Estimates for ideal, clean interfaces

YAg(100) [Pm-3m] on KF(100) [Fm-3m] by ML-r²SCAN+rVV10 (remark: this method failed a lab check: work of separation) -> work of separation per unit area 0.86 J m-2
BaPd(010) [Cmcm] on Ti2O(10-10) [P-3m1] by ML-r²SCAN+rVV10 -> work of separation per unit area 2.01 J m-2
ZnTe(110) [F-43m] on KYS2(10-14) [R-3m] by ML-r²SCAN+rVV10 -> work of separation per unit area 0.42 J m-2
Ru7B3(10-10) [P6_3mc] on CaTi2O4(001) [Cmcm] by ML-r²SCAN+rVV10 -> work of separation per unit area 2.75 J m-2
P63/mmc Ti2AlC(0001) on Pa-3 PdSb2(100) by ML-r²SCAN+rVV10 -> work of separation per unit area 3.14 J m-2
SrIn2P2(0001) [P6_3/mmc] on K2Se(111) [Fm-3m] by ML-r²SCAN+rVV10 -> work of separation per unit area 0.43 J m-2
CaAg(010) [Cmcm] on Hf(10-10) [P6_3/mmc] by ML-r²SCAN+rVV10 -> work of separation per unit area 1.96 J m-2
Y2C(0001) [R-3m] on ScCl3(0001) [R-3] by ML-r²SCAN+rVV10 (remark: this method failed a lab check: work of separation) -> work of separation per unit area 1.25 J m-2
GdAlO3(001) [Pnma] on HfO2(100) [P4_2/nmc] by ML-r²SCAN+rVV10 -> work of separation per unit area 2.16 J m-2
LaSe(100) [Fm-3m] on BaAg2(121) [Imma] by ML-r²SCAN+rVV10 -> work of separation per unit area 0.93 J m-2
CuInO2(01-12) [R-3m] on Zn2PN3(100) [Cmc2_1] by ML-r²SCAN+rVV10 -> work of separation per unit area 0.9 J m-2
Bi(0001) on CoSi(110) (FeSi structure) by ML-r²SCAN+rVV10 (remark: this method has passed no lab check, and failed one on pairs that react) -> interface separation energy 0.81 J m-2
TaAs(103) [I4_1md] on TiSe(10-10) [P6_3/mmc] by ML-r²SCAN+rVV10 -> work of separation per unit area 0.79 J m-2
HfSi2(010) [Cmcm] on YIr2(100) [Fd-3m] by ML-r²SCAN+rVV10 -> work of separation per unit area 4.83 J m-2
Tl(0001)–SnO(001) interface by ML-r²SCAN+rVV10 (remark: this method failed a lab check: a work of adhesion's change between two substrates) -> interface separation energy 0.4 J m-2
Bi(0001)–VSi2(0001) interface by ML-r²SCAN+rVV10 (remark: this method has passed no lab check, and failed one on pairs that react) -> interface separation energy 0.99 J m-2
Y2C(0001) [R-3m] on CaTi2O4(010) [Cmcm] by ML-r²SCAN+rVV10 -> work of separation per unit area 2.45 J m-2
Co(100) [Fm-3m] on CaHBr(001) [P4/nmm] by ML-r²SCAN+rVV10 (remark: this method failed a lab check: work of separation) -> work of separation per unit area 0.23 J m-2
ZrTe(10-10) [P-6m2] on Pb(100) [Fm-3m] by ML-r²SCAN+rVV10 -> work of separation per unit area 0.53 J m-2
Pm-3m HoRh(111) on Fd-3m YRh2(111) by ML-r²SCAN+rVV10 -> work of separation per unit area 3.5 J m-2
Ti3Al(0001) [P6_3/mmc] on V3Ge(111) [Pm-3n] by ML-r²SCAN+rVV10 -> work of separation per unit area 4.04 J m-2
Nb3Au(110) [Pm-3n] on HgCdTe2(112) [P-4m2] [zincblende (110)] by ML-r²SCAN+rVV10 (remark: this method failed a lab check: work of separation) -> work of separation per unit area 2.34 J m-2
K3P(10-10) [P6_3/mmc] on OsP2(010) [Pnnm] by ML-r²SCAN+rVV10 -> work of separation per unit area 0.78 J m-2
F-43m AlP(110) on P4/nmm LiOH(001) by ML-r²SCAN+rVV10 -> work of separation per unit area 0.22 J m-2
Cd(0001) on ZrO2(001) (tetragonal zirconia structure) by ML-r²SCAN+rVV10 (remark: this method failed a lab check: a work of adhesion's change between two substrates) -> interface separation energy 0.55 J m-2
P-3m1 Ti2O(01-11) on P63/mmc V2GaC(10-10) by ML-r²SCAN+rVV10 -> work of separation per unit area 1.94 J m-2
Im-3m W(110) on P213 ZrOS(100) by ML-r²SCAN+rVV10 (remark: this method failed a lab check: work of separation) -> work of separation per unit area 2.72 J m-2
Cmcm Hf3AlN(010) on P-4m2 Ga2AsP(112) [zincblende (110)] by ML-r²SCAN+rVV10 (remark: this method failed a lab check: work of separation) -> work of separation per unit area 3.05 J m-2
Sb(0001) [R-3m] on Si3N4(0001) [P6_3/m] by ML-r²SCAN+rVV10 (remark: this method failed a lab check: work of separation) -> work of separation per unit area 1.25 J m-2
Re(0001) [P6_3/mmc] on LuRh2(110) [Fd-3m] by ML-r²SCAN+rVV10 -> work of separation per unit area 4.38 J m-2
Li(110)–TiN(110) interface by ML-r²SCAN+rVV10 (remark: this method has passed no lab check, and failed one on pairs that react) -> interface separation energy 2.37 J m-2
TiAlN2(001) [P4/mmm] [rock salt (100)] on PbTiO3(100) [Pm-3m] by ML-r²SCAN+rVV10 (remark: this method failed a lab check: work of separation) -> work of separation per unit area 3.6 J m-2